At the ML-r2SCAN with HSE06 band edges level, Zr2Cu on BAs(110) (remark: this method failed a lab check) shows an electron barrier of 1.32 eV.